Output of a DFT surrogate for possibly hypothetical materials.

We ran ML-HSE06 + SOC on an In0.375Al0.625As0.8125P0.1875/CdxMg1−xS (x = 0.625) heterostructure, (001) orientation, at the in-plane lattice constant of GaAs (remark: this method failed a lab check) and found that its Ev(In0.375Al0.625As0.8125P0.1875) - Ev(Cd0.625Mg0.375S) is 1.55 eV. When an InxGa1−xAs (x = 0.375)/InxGa1−xAs (x = 0.1875) heterostructure, (001) orientation, at the in-plane lattice constant of GaAs is calculated with ML-HSE06 + SOC (remark: this method failed a lab check), the Ev(In0.375Ga0.625As) - Ev(In0.1875Ga0.8125As) is 0.07 eV. We ran ML-HSE06 + SOC on an InxGa1−xAs (x = 0.375)/In0.125Al0.0625Ga0.8125As0.5Sb0.5 heterostructure, (001) orientation, at the in-plane lattice constant of In0.25Al0.75P (remark: this method failed a lab check) and found that its Ev(In0.375Ga0.625As) - Ev(In0.125Al0.0625Ga0.8125As0.5Sb0.5) is -0.54 eV. We ran ML-HSE06 + SOC on In0.3125Ga0.6875As0.125Sb0.875/Al0.4375Ga0.5625Sb on In0.535Al0.465As(001) (remark: this method failed a lab check) and found that its Ev(In0.3125Ga0.6875As0.125Sb0.875) - Ev(Al0.4375Ga0.5625Sb) is 0.21 eV. We ran ML-HSE06 + SOC on an AlxGa1−xAs (x = 0.125)/In0.5625Al0.3125Ga0.125P heterostructure, (001) orientation, at the in-plane lattice constant of GaAs (remark: this method failed a lab check) and found that its Ev(Al0.125Ga0.875As) - Ev(In0.5625Al0.3125Ga0.125P) is 0.55 eV. When a HgxZn1−xS (x = 0.375)/Hg0.5Zn0.5S0.875Se0.125 heterostructure, (110) orientation, at the in-plane lattice constant of Ge is calculated with ML-HSE06 + SOC (remark: this method failed a lab check), the Ev(Hg0.375Zn0.625S) - Ev(Hg0.5Zn0.5S0.875Se0.125) is -0.12 eV. When In0.4375Al0.5625As0.8125P0.1875/Al0.3125Ga0.6875As0.5625Sb0.4375 on In0.0625Ga0.9375As(001) is calculated with ML-HSE06 + SOC (remark: this method failed a lab check), the Ev(In0.4375Al0.5625As0.8125P0.1875) - Ev(Al0.3125Ga0.6875As0.5625Sb0.4375) is -0.72 eV. We ran ML-HSE06 + SOC on a CdS1−xSex (x = 0.9375)/InAs heterostructure, (001) orientation, at the in-plane lattice constant of GaSb (remark: this method failed a lab check) and found that its Ev(CdS0.0625Se0.9375) - Ev(InAs) is -0.79 eV. When a GaAs1−xSbx (x = 0.375)/In0.1875Al0.5625Ga0.25As heterostructure, (001) orientation, at the in-plane lattice constant of AlAs0.125Sb0.875 is calculated with ML-HSE06 + SOC (remark: this method failed a lab check), the Ev(GaAs0.625Sb0.375) - Ev(In0.1875Al0.5625Ga0.25As) is 0.48 eV. We ran ML-HSE06 + SOC on an AlAs1−xPx (x = 0.3125)/AlAs1−xPx (x = 0.6875) heterostructure, (001) orientation, at the in-plane lattice constant of AlAs0.875Sb0.125 (remark: this method failed a lab check) and found that its Ev(AlAs0.6875P0.3125) - Ev(AlAs0.3125P0.6875) is 0.10 eV. We ran ML-HSE06 + SOC on a GaAs1−xSbx (x = 0.5)/AlxGa1−xAs (x = 0.5) heterostructure, (001) orientation, at the in-plane lattice constant of InP (remark: this method failed a lab check) and found that its Ev(GaAs0.5Sb0.5) - Ev(Al0.5Ga0.5As) is 0.51 eV. When a GaSb/Hg0.0625Zn0.9375Se0.125Te0.875 heterostructure, (001) orientation, at the in-plane lattice constant of GaSb is calculated with ML-HSE06 + SOC (remark: this method failed a lab check), the Ev(GaSb) - Ev(Hg0.0625Zn0.9375Se0.125Te0.875) is 0.70 eV. When a GaAs1−xPx (x = 0.125)/Si1−xGex (x = 0.90625) heterostructure, (001) orientation, at the in-plane lattice constant of Si is calculated with ML-HSE06 + SOC (remark: this method failed a lab check), the Ev(GaAs0.875P0.125) - Ev(Si0.09375Ge0.90625) is -0.56 eV. We ran ML-HSE06 + SOC on an InxAl1−xP (x = 0.1875)/InxGa1−xP (x = 0.6875) heterostructure, (001) orientation, at the in-plane lattice constant of ZnSe (remark: this method failed a lab check) and found that its Ev(In0.1875Al0.8125P) - Ev(In0.6875Ga0.3125P) is -0.45 eV. When Si0.4375Ge0.5625/AlAs0.125P0.875 on Si(001) is calculated with ML-HSE06 + SOC (remark: this method failed a lab check), the Ev(Si0.4375Ge0.5625) - Ev(AlAs0.125P0.875) is 1.25 eV. When an InP/In0.5Al0.375Ga0.125P heterostructure, (001) orientation, at the in-plane lattice constant of In0.25Ga0.75As is calculated with ML-HSE06 + SOC (remark: this method failed a lab check), the Ev(InP) - Ev(In0.5Al0.375Ga0.125P) is 0.23 eV. We ran ML-HSE06 + SOC on an AlxGa1−xSb (x = 0.4375)/InxAl1−xAs (x = 0.875) heterostructure, (001) orientation, at the in-plane lattice constant of InP (remark: this method failed a lab check) and found that its Ev(Al0.4375Ga0.5625Sb) - Ev(In0.875Al0.125As) is 0.66 eV. We ran ML-HSE06 + SOC on a GaAs1−xSbx (x = 0.4375)/In0.4375Al0.4375Ga0.125As0.3125P0.6875 heterostructure, (001) orientation, at the in-plane lattice constant of GaAs (remark: this method failed a lab check) and found that its Ev(GaAs0.5625Sb0.4375) - Ev(In0.4375Al0.4375Ga0.125As0.3125P0.6875) is 1.09 eV. When a GaAs1−xSbx (x = 0.0625)/Si1−xGex (x = 0.21875) heterostructure, (001) orientation, at the in-plane lattice constant of Si0.5Ge0.5 is calculated with ML-HSE06 + SOC (remark: this method failed a lab check), the Ev(GaAs0.9375Sb0.0625) - Ev(Si0.78125Ge0.21875) is 0.28 eV. When In0.4375Ga0.5625As/In0.6875Ga0.3125As0.375P0.625 on InP(110) is calculated with ML-HSE06 + SOC (remark: this method failed a lab check), the Ev(In0.4375Ga0.5625As) - Ev(In0.6875Ga0.3125As0.375P0.625) is 0.23 eV. We ran ML-HSE06 + SOC on an InAs/InxGa1−xAs (x = 0.625) heterostructure, (110) orientation, at the in-plane lattice constant of ZnTe (remark: this method failed a lab check) and found that its Ev(InAs) - Ev(In0.625Ga0.375As) is -0.06 eV. When InAs/In0.5Ga0.5As0.875Sb0.125 on GaSb(001) is calculated with ML-HSE06 + SOC (remark: this method failed a lab check), the Ev(InAs) - Ev(In0.5Ga0.5As0.875Sb0.125) is -0.24 eV. We ran ML-HSE06 + SOC on a Si1−xGex (x = 0.46875)/Si1−xGex (x = 0.5) heterostructure, (001) orientation, at the in-plane lattice constant of Ge (remark: this method failed a lab check) and found that its Ev(Si0.53125Ge0.46875) - Ev(Si0.5Ge0.5) is -0.01 eV. When an AlSb/In0.8125Al0.1875As0.6875Sb0.3125 heterostructure, (001) orientation, at the in-plane lattice constant of Al0.5625Ga0.4375Sb is calculated with ML-HSE06 + SOC (remark: this method failed a lab check), the Ev(AlSb) - Ev(In0.8125Al0.1875As0.6875Sb0.3125) is -0.03 eV.